At the ML-DFT (r2SCAN) level, the monoclinic CaAuSi2 (10-3) surface (P21/m) shows a surface energy of 0.9 J/m2.
At the ML-HSE06+SOC level, GaAs0.8125P0.1875/In0.0625Al0.9375As0.5625Sb0.4375 on GaAs(110) (remark: this method failed a lab check) shows a hole barrier from the first layer into the second of -0.3 eV.